- GaSb/CdSe heterojunction (substrate: InAs(110)): ML-HSE06 with spin–orbit coupling (remark: this method failed a lab check) conduction band offset ΔEc (positive if lower in GaSb) -0.7 eV
- orthorhombic Al3V12Sb in Pmmm: ML-r2SCAN+rVV10 heat of formation -0.2 eV/atom